compound, space group, functional, remark, ω_max(Γ) [cm-1]
Ca6Hf5TaO17N, Pmmm, ML-r2SCAN meta-GGA, without LO-TO splitting, 849